Estimated by a model fitted to DFT

formula & case & method & remark & (+1/0) level measured from the valence band maximum [eV] \\
\hline
β-Ga2O3 & arsenic atom occupying an oxygen site paired with a Ca_Ga substitution & surrogate HSE06 & shallow levels aren't counted & 2.28 \\